crystal, space group, functional, formation energy from the elements [eV atom⁻¹]
Sc-Zn-In compound Sc6Zn2In, Immm, ML-DFT-r2SCAN, -0.3
Pd-Au-Pb compound PdAuPb4, I422, ML-DFT-r2SCAN, -0.1